VRh₃Ge₂ in Imma by ML-r2SCAN → bulk modulus 201 GPa
AuCl₅ in Cmcm, (130) face, from the bulk band edges by ML-HSE06 → ionization energy 8.04 eV
Ni5Si3 in C2/c, (101) surface by an ML model of the study of adsorption in HSE06 (starting from r2SCAN's structures) → hybrid-DFT (HSE06) adsorption energy for *H -0.65 eV
β-RbNdMo₂O₈, (110) face by ML-r2SCAN (remark: 4f levels left out) → ionization energy 6.89 eV
Li7PaO6 in Pm-3m by ML-r2SCAN+rVV10 → bulk modulus 101 GPa
BaMnTe2 in Pnma by ML-HSE06 → electronic dielectric constant 6.46
ScPS₄ (scandium thiophosphate) in P1̄ by ML-r2SCAN and r2SCAN+rVV10 → static dielectric constant ε0 8.5
Sc₂IF₅ in Cmmm by ML-r2SCAN → electron band mass 2.19 mₑ
a-Si₀.₅₈K₀.₂₆B₀.₀₉Na₀.₀₇O₁.₄₆ by ML-r2SCAN+rVV10 (remark: a learned potential made the glass) → volumetric mass density 2.21 g/cm3
Tl₂PbPuS₄ in P2/m by ML-r2SCAN+rVV10 (remark: without LO-TO splitting) → highest optical phonon frequency at Γ 261 cm^-1
Ba₂GaNbO₆ in Fm3̄m, Hᵢ defect by ML-HSE06 (remark: further charges may be stable) → charge-state transition level (-/0) referenced to the VBM 4.32 eV
HgEu2SeS2 in Cmc21, (100) surface by ML-r2SCAN+rVV10 → specific surface energy 0.58 J m⁻²
CaAs₂F₁₂ in P4̄m2 by ML-r2SCAN+rVV10 → hole eff. mass 12.0 mₑ
SrCuScSe₃ in P2₁/m, Nd_Sr defect by ML-DD-RSH-CAM (remark: further charges may be stable; 4f levels left out) → charge-state transition level (0/+) referenced to the VBM 1.66 eV
BiAlO₃ in R3c, Si_Al defect by an ML model of the study of a defect (r2SCAN, against HSE06's band edges, with one trapped carrier's self-interaction removed) (remark: further charges may be stable) → mid-gap defect formation energy in the most favourable chemical-potential limit 1.40 eV
a-Se₀.₄₅Ba₀.₃₁Si₀.₂₄ by ML-r2SCAN+rVV10 (remark: a learned potential made the glass) → E-modulus 26.8 GPa